README: all listed values are machine-learned estimates of what the stated method would give and should not be cited as calculations or measurements. Some random noise has been added.

For a system consisting of the vanadium interstitial bound to a complex of one vacancy and three As on adjoining lattice sites in Si, the surrogate HSE06 hybrid DFT capture energy (drop in energy on adding one neutral interstitial to the neutral cluster) is 1.97 eV.
The cumulative binding energy for a cluster of one C and one Ge substituted next to a vacancy in diamond cubic Si (Fd-3m) (remark: all defects neutral), according to surrogate HSE06 hybrid DFT, is about 1.3 eV.
Entry for a gallium–fluorine defect pair (Ga_Ge–F_i) in zinc-blende SiGe (ordered alloy): surrogate HSE06 hybrid DFT association energy (> 0 is attractive) for neutral defects = 1.00 eV.
For the E_b for neutral pair from neutral constituents (positive if bound) of a substitutional Au dopant paired with a substitutional Br dopant in diamond cubic Si, surrogate HSE06 hybrid DFT yields 2.39 eV.
With exchange and correlation described by surrogate HSE06 hybrid DFT, the Eb for neutral defects (> 0 is attractive) for a P–Hf defect pair (P_Ge–Hf_i) in diamond-cubic Ge (Fd-3m) is about 0.9 eV.
The predicted complex binding energy (neutral pair from neutral constituents, energy cost of separating the pair) for a complex of a tungsten interstitial and a scandium substitutional on silicon in zincblende Si0.5Ge0.5 (an ordered alloy), using surrogate HSE06 hybrid DFT, is 1.7 eV.
The surrogate HSE06 hybrid DFT prediction for the complex binding energy (neutral pair from neutral constituents, > 0 is attractive) of substitutional cobalt complexed with substitutional hafnium in α-Ge is 1.5 eV.
For a system consisting of Mn on Si's site next to Zr on Ge's site in zinc-blende SiGe (F-43m, an ordered alloy), the surrogate HSE06 hybrid DFT E_bind (energy cost of separating the pair) for neutral defects is 1.8 eV.
Our surrogate HSE06 hybrid DFT estimate of the association energy for neutral pair from neutral constituents (positive means attraction) for the complex formed by a Mn interstitial and a Ru interstitial in silicon (Si) is 1.09 eV.
For the defect in diamond-cubic germanium (Fd-3m) made by adding an extra molybdenum atom between lattice sites to a vacancy with two Be on neighbouring lattice sites, the capture energy (drop in energy on adding one neutral interstitial to the neutral cluster) expected from surrogate HSE06 hybrid DFT is 2.4 eV.
For a system consisting of a cluster of one Ga substituted next to a vacancy in silicon (Si) after capturing a single hydrogen interstitial, the surrogate HSE06 hybrid DFT interstitial detachment energy (cost of moving the added interstitial far from the cluster, all species neutral) is 2.71 eV.
Method: surrogate HSE06 hybrid DFT; property: trap binding energy (last interstitial only, all species neutral, positive if trapped); structure: an extra vanadium atom between lattice sites added to a cluster of two S substituted next to a vacancy in diamond-cubic Ge (Fd-3m); value: 2.6 eV.
At the surrogate HSE06 hybrid DFT level, the pairing energy (neutral pair from neutral constituents, positive means attraction) for germanium-site indium paired with silicon-site manganese (In_Ge–Mn_Si) in zinc-blende SiGe (F-43m, ordered mixed crystal) is 0.29 eV.
Applied to the (Cu_{Si}–Sc_{i}) defect complex in zinc-blende Si0.5Ge0.5 (F-43m, an ordered alloy), surrogate HSE06 hybrid DFT gives the pairing energy for neutral defects (> 0 is attractive) as about 2.77 eV.
For the binding energy for neutral pair from neutral constituents (positive if bound) of Sn on Si's site next to interstitial Ta in zinc-blende SiGe (F-43m, an ordered alloy), surrogate HSE06 hybrid DFT yields about 0.76 eV.
The short answer is that the surrogate HSE06 hybrid DFT complex binding energy for neutral defects (positive means attraction) for the (Ta_Ge–Pt_i) defect complex in zinc-blende Si0.5Ge0.5 (alloy in an ordered configuration) is about 2.6 eV.
